Estimates, from a fitted model

# ML-estimated lattice constant a [ångströms]; ML-estimated average volume per atom [Å³]; ML-estimated Young's modulus [GPa]; ML-estimated Debye temperature Θ_D [K]; ML-estimated thermal conductivity κ [W/(m K)]
trigonal ScInTeO6 [P-31c] 5.162 12.0 198 492 7.7
rhombohedral scandium bismuth telluride Sc0.15Bi1.85Te3 [R-3m] 4.403 33 48.3 162 1.13
PrLiZn0.25Be0.75As2 [P-3m1] 4.184 19.7 108 333 2.67
hexagonal vanadium iron carbide V4Fe2C [P-62m] 8.87 11.5 269 501 7.7
tetragonal Cu2Rh3 intermetallic [I4/mmm] 3.025 13.1 217 386 56
tetragonal yttrium nickel arsenide YNi2As2 [I4/mmm] 3.992 15.6 144 333 19.9
Cu5Ta2Nb2O15 [P-3m1] 5.164 12.3 123 360 2.54
CsMo3O3F4 [P31c] 6.256 15.8 60 253 2.30
cubic yttrium mercury palladium sulfide Y0.6Hg0.4Pd3S4 [Pm-3n] 7.39 18.1 78 247 2.05
tetragonal Nb4Cu0.2Si0.6Ge0.4Sb2 [I4/mcm] 10.21 18.6 204 328 7.6
tetragonal CeZn2B2Si [I4/mmm] 4.092 14.8 195 440 6.9
Zr0.09Hf0.91C0.87 [Fm-3m] 5.264 13.1 427 550 31.6
hexagonal calcium cesium arsenide CaCsAs [P6_3/mmc] 5.140 36 28.5 171 1.28
MnIn2Ni [Fm-3m] 6.139 16.8 100 252 24.4
Tb4HGa12 [Im-3m] 6.92 18.4 115 308 21.6
cubic Sr3Ge3Al2O12 [Ia-3d] 11.73 11.8 212 584 4.63
hexagonal GdCdTe0.1Pd0.9 [P-62m] 8.13 22 76 197 11.5
TaTiN [P4/nmm] 3.055 12.5 326 461 30.8
tetragonal Ag0.59Ga0.575As0.3948Ge0.0252S2 [I-42d] 6.94 22 45.2 234 0.59
cubic Mn3Zn0.79C0.21N0.96 [Pm-3m] 4.191 11.7 205 443 5.5
rhombohedral Sn2RbBO3F2 [R32] 7.71 18.2 33.9 210 1.22
hexagonal AlAsRu [P-62m] 6.55 15.4 189 368 9.9
cubic ytterbium zinc sulfide Yb2ZnS4 [Fd-3m] 11.01 23 77 268 2.36
trigonal thallium manganese sulfide TlMn2S3 [P-3m1] 4.714 22 50.1 218 1.40
B2TeSe2 [P-3m1] 6.38 24 32.5 191 6.3
cubic Nd3Hf4Sn13 intermetallic [Pm-3n] 6.56 24 106 238 13.7
tetragonal Ba0.05Ho0.95Yb4 intermetallic [P4/mbm] 7.68 39 27.8 120 1.17
tetragonal SrMn2Rh2 intermetallic [I4_1/amd] 6.006 18.6 96 246 13.0
cubic HfMoTaCr intermetallic [Pm-3m] 3.968 16.9 158 281 28.7
Co6K3GaSb4 [P63/mmc] 4.937 22 62 226 3.34
cubic S0.97Sc0.03Ni2 [Fd-3m] 8.03 12.8 135 373 8.9
SbNiAsF [P4/nmm] 4.306 17.2 81 256 17.4